Estimates, from a fitted model

Columns: ML-estimated lattice component of the thermal conductivity [W m⁻¹ K⁻¹]; ML-estimated energy of formation [eV per atom]; ML-estimated thermal conductivity [W/(m K)]; ML-estimated volume per atom [Å³]
Ba2ZnCd3As4: 1.9 -0.73 1.82 26
CoMgP: 5.3 -0.65 5.5 13.6
ZrTeAs: 5.9 -1.00 2.91 22
K$_3$TbSb$_2$: 0.8 -0.72 1.05 37
YbBa$_2$Sb$_2$ (P$\bar{3}$m1, #164): 1.2 -1.23 1.00 39
OsAs$_2$Te (Im$\bar{3}$, #204): 4.3 -0.27 5.3 21
V$_2$Pt$_{0.995}$Au$_{0.005}$: 14 -0.38 10.8 14.2
Tm$_6$Sb$_2$Os (P$\bar{6}$2m, #189): 3.1 -0.75 2.90 26
CaAlHg: 2.7 -0.46 24.4 24
Ba$_{0.12}$Ni$_{2.88}$P: 2.8 -0.52 11.4 11.9
Cu$_{0.68}$Tl$_{0.32}$InSe$_2$: 1.4 -0.52 0.99 26
Sc$_4$As$_2$P$_6$Ru$_3$Se$_5$: 4.7 -1.01 3.29 18.1
Ce0.85Ru0.64Fe3.36Sb12 (Im-3): 1.4 -0.23 1.73 23
CeGa12Ru4: 2.5 -0.43 4.02 16.7
InZnAgSe3: 1.2 -0.59 0.90 26
Ba0.23Ca0.69Fe4Sb12.04 (Im-3): 1.6 -0.19 1.76 23